ML-DFT (r2SCAN) gives Ca1 Hf6 Ir3 Pt3 in F-43m, #216 a reflectivity (650 nm) of 51.2 %.
ML-DFT (r2SCAN) predicts that ordered Hf0.5Ti0.5VZnAu in P-6, #174 has a reflectivity (650 nm) of 55.2 %.
ML-DFT (r2SCAN) predicts that CaTi4Mn2Si9Sn in I-4m2 has a reflectivity (650 nm) of 52.4 %.
ML-DFT (r2SCAN) predicts that Au4 Ba3 Cu4 in Immm, #71 has a reflectivity (650 nm) of 53.6 %.
ML-DFT (r2SCAN) gives In2Zn17 in P-1 a reflectivity (650 nm) of 82.5 %.
ML-DFT (r2SCAN) predicts that Ho3 Ir1 Zn3 in C2/m, #12 has a reflectivity (650 nm) of 57.6 %.
ML-DFT (r2SCAN) predicts that Ag2Os9Sn in P4/mmm has a reflectivity (650 nm) of 67.3 %.
ML-DFT (r2SCAN) gives Al1 Ca2 Cr1 Fe1 in P-1, #2 a reflectivity (650 nm) of 55.8 %.